{"compound": "a-Ti–Ca–Al–B–O–N (19.9 at.% Ti, 10.5 at.% Ca, 5.7 at.% Al, 4.5 at.% B, 47.6 at.% O and 11.9 at.% N)", "method": "ML-r2SCAN with HSE06's shift", "remark": "a learned potential made the glass; this method failed a lab check", "estimated Tauc gap [eV]": 3.74}
{"compound": "Ga0.75Al0.25Sb/Al0.5625Ga0.4375As0.4375Sb0.5625 heterostructure (substrate: GaSb(001))", "method": "ML-HSE06 + SOC", "remark": "this method failed a lab check", "electron barrier from the first layer into the second [eV]": -0.05}
{"compound": "orthorhombic TiO2", "space_group": "P212121, No. 19", "system": "(011) surface plane, from the bulk band edges", "method": "ML-r2SCAN+rVV10", "ionization energy [eV]": 7.89}
{"compound": "Ge0.40625Si0.59375/Ge0.875Si0.125 heterostructure (substrate: Si(110))", "method": "ML-HSE06 + SOC", "remark": "this method failed a lab check", "electron barrier from the first layer into the second [eV]": 0.05}
{"compound": "BiPt on amorphous HfO2", "method": "ML-r²SCAN", "remark": "a learned potential made the glass; this method failed a lab check", "effective work function [eV]": 4.34}
{"compound": "a-Zr–Hf–Y–Ti–O (10.8 at.% Zr, 10.1 at.% Hf, 8.3 at.% Y, 5.6 at.% Ti and 65.3 at.% O)", "method": "ML-r2SCAN with HSE06's shift", "remark": "a learned potential made the glass; this method failed a lab check", "estimated Tauc gap [eV]": 4.49}
{"compound": "Pb(111)/ZnAl2O4(001) (spinel type) interface", "method": "ML-r2SCAN+rVV10 with HSE06 band edges", "electron barrier [eV]": 2.32}
{"compound": "NiPd3Si4", "space_group": "P21/m", "system": "(011) surface", "method": "an ML model of the study of adsorption in HSE06+D4 (starting from r2SCAN's structures)", "adsorption energy of OH by HSE06+D4 [eV]": -1.34}
{"compound": "Pb(111)/BiOCl(001) (matlockite type) interface", "method": "ML-r2SCAN+rVV10", "remark": "this method failed a lab check", "work of separation [J/m²]": 0.28}
{"compound": "tetragonal BaHBr(001) on a rhombohedral Sb(0001) substrate", "method": "ML-r2SCAN+rVV10", "remark": "this method failed a lab check", "work of separation [J/m²]": 0.28}
{"compound": "tetragonal Hf6IrGa2", "space_group": "I4/mcm, No. 140", "method": "ML-r²SCAN", "estimated band gap [eV]": 0.00}
{"compound": "triclinic KCeCoF6", "space_group": "P-1, No. 2", "system": "(101) surface plane, from the bulk band edges", "method": "ML-r2SCAN+U", "ionization energy [eV]": 4.43}